Learned estimates of DFT results for known or invented materials (not simulated directly)

crystal; symmetry; case; functional; remark; result
Tl(0001) on Sc2Si2O7(110) (thortveitite structure); -; -; ML-r²SCAN+rVV10 with HSE06 band edges; -; electron injection barrier 1.53 eV
Ta18Bi5CuO36; P1; -; ML-r²SCAN+U; -; heat of formation -2.51 eV atom⁻¹
interface between Sn(100) and La-ended La2SiO5(010) (X1 oxyorthosilicate structure); -; -; ML-r²SCAN+rVV10; this method failed a lab check; work of separation 0.60 J m⁻²
Mg0.375Hg0.625Te/InSb heterostructure, coherently strained to (001)-oriented CdTe; -; -; ML-HSE06 + SOC; this method failed a lab check; valence band lineup (Hg0.625Mg0.375Te measured from InSb) -0.53 eV
monolayer MoSi2N4 on Ag(111); -; -; ML-r²SCAN+rVV10 with HSE06 band edges; this method failed a lab check; electron injection barrier 0.12 eV
Cr3Te4Pt18Au9S2; P-1; -; ML-DFT-r2SCAN; -; bare plasma frequency ωpl 2.49 eV
amorphous Si59Al25La16 oxynitride with 50% N; -; -; ML-r²SCAN+rVV10; a learned potential made the glass; density ρ 3.67 g/cm3
Ta2TiCoO8; Cmmm; -; ML-HSE06, on the structure from r²SCAN+U; -; high-frequency dielectric constant 5.14
GaSb/Al0.1875In0.8125As heterostructure, coherently strained to (001)-oriented In0.625Al0.375As; -; -; ML-HSE06 + SOC; this method failed a lab check; valence band lineup (GaSb measured from In0.8125Al0.1875As) 0.84 eV
K2ZnSiBi8Te10Se6; P21; -; ML-DFT-r2SCAN; -; predicted band gap 0.99 eV
AuPu3S2; Ibam; (101) facet; ML-r²SCAN+rVV10; -; surface energy 1.05 J m⁻²
Mg3MnO2(GaO3)2; C2/m; -; ML-r²SCAN+U and HSE06; -; high-frequency dielectric constant 3.88
Ga2CuCo; Fm-3m; Cu_Co + Co_Cu antisite pair, charge: 0; ML-DFT-r2SCAN; -; total energy change on exchanging the positions of two nearby atoms 0.04 eV
Zr2AlSi2; Immm; (031) surface; ML-DFT-r2SCAN; -; workfunction 4.10 eV
K4Nd6Si6O23; P21/c; -; ML-DFT-r2SCAN; -; high-frequency dielectric constant 3.18
InP(110) [F-43m]/SrGeTeO6(11-20) [P312] interface, fit 2; -; -; ML-r²SCAN+rVV10; this method failed a lab check; work of separation 1.39 J m⁻²
amorphous C29Ca25Bi46 at 2.971 g/cm³; -; -; ML-r²SCAN+rVV10; a learned potential made the glass; formation energy -0.06 eV atom⁻¹
Ti2Hf2N3; C2/m; (31-1) facet; ML-DFT-r2SCAN; -; workfunction 2.91 eV
interface between Pd(001) and ThO2(110) (fluorite structure); -; -; ML-r²SCAN+rVV10 with HSE06 band edges; -; electron injection barrier 3.66 eV
Sn2Na2Se3; C2/c; -; ML-r²SCAN and r²SCAN+rVV10; -; static dielectric constant 22.1
melt-quenched amorphous Zr0.82In0.18; -; -; ML-DFT-r2SCAN; "a learned potential made the glass; the modulus is about 15% above a fully relaxed glass's"; Young's modulus 72 GPa
Be9Sc2Ge3N12; Pna21; -; ML-r²SCAN, quasi-harmonic to first order; -; mean linear thermal expansion coefficient at 300 K from r2SCAN 5.2 ×10⁻⁶ K⁻¹
Nb5Ti15Ta4Si3C12; C2/m; -; ML-DFT-r2SCAN; -; modulus of elasticity in shear 128 GPa
Be2Li2RbF7; P21/c; -; ML-DFT-r2SCAN; -; mh* 20.6 m_0
amorphous Si42Te58; -; -; ML-r²SCAN+rVV10; a learned potential made the glass; Young's modulus 21.8 GPa
Na2PO2N; Cmc21; -; ML-DFT-r2SCAN; -; effective mass of electrons 0.49 m_0
AlBe2CsTe4; I222; -; ML-DFT-r2SCAN; -; κL (avg., isotopically pure, 300 K, r2SCAN-BTE) 1.80 W/m·K
Li2HfSe3; C2/m; -; ML-r²SCAN+rVV10; -; predicted band gap 1.59 eV
In3Tc2Sb2O12; C2; -; ML-DFT-r2SCAN; -; high-frequency dielectric constant 7.00
SrMg2Sb2(0001) [P-3m1]/CaF2(111) [Fm-3m] heterostructure; -; -; ML-r²SCAN+rVV10 with HSE06 band edges; -; valence band lineup (SrMg2Sb2 measured from CaF2) 6.63 eV
a-SiO0.8N0.8–InAs interface; -; -; ML-r²SCAN with hybrid band edges; "a learned potential made the glass; this method failed a lab check"; ΔEc (Si1O0.8N0.8 relative to InAs) 4.18 eV
Cd4OS3; Pmn21; N-on-O substitution; ML-DD-RSH-CAM; further charges may be stable; (0/+) donor level above the valence band 0.70 eV